Estimated by a model fitted to DFT

| Formula | Method | Remark | Work of separation [J m⁻²] |
|---|---|---|---|
| P6/mmm TaB2(10-12) on F-43m NiMnSb(110) | estimated r²SCAN+rVV10 | - | 3 |
| film of MoTe2(001) (P2_1/m) on BaHCl(001) (P4/nmm) | estimated r²SCAN+rVV10 | this method failed a lab check: work of separation | 0.2 |
| film of SrNbO3(010) (Pnma) on YGe(111) (Cmcm) | estimated r²SCAN+rVV10 | - | 1.8 |
| film of Co(0001) (P6_3/mmc) on Li(100) (Im-3m) | estimated r²SCAN+rVV10 | - | 2.1 |